These calculated values have been blurred a little, so none is exact

We ran approximate HSE06 on a native C interstitial paired with a substitutional vanadium impurity at the Si site in 4H-SiC (space group P6$_3$mc, hexagonal) and found that its trap level E$_t$ − E$_v$ (+3/+2) is 0.4 eV.